Formula & Functional & Remark & Φ$_{Bn}$ [eV] \\
\hline
niobium diboride/3C-SiC(100) Schottky contact & ML-r2SCAN with HSE06 band edges & this method failed a lab check & 0.50 \\
LaPt$_{2}$/AlGaN$_{2}$(0001) Schottky contact & ML-r2SCAN with HSE06 band edges & this method failed a lab check & 1.55 \\
TaCr$_{2}$/zinc telluride (110) Schottky contact & ML-r2SCAN with HSE06 band edges & this method failed a lab check & 0.88 \\
Pd$_{3}$P/germanium(100) Schottky contact & ML-r2SCAN with HSE06 band edges & this method failed a lab check & 0.61 \\
YSb on GaN(10-10) & ML-r2SCAN with HSE06 band edges & this method failed a lab check & 0.89 \\
Zr$_{6}$FeAl$_{2}$/silicon(110) Schottky contact & ML-r2SCAN with HSE06 band edges & this method failed a lab check & 0.32 \\
V$_{3}$Pt/β-Ga$_{2}$O$_{3}$(-201) Schottky contact & ML-r2SCAN with HSE06 band edges & this method failed a lab check & -0.16 \\
yttrium dodecaboride/diamond(111) Schottky contact & ML-r2SCAN with HSE06 band edges & this method failed a lab check & 4.62 \\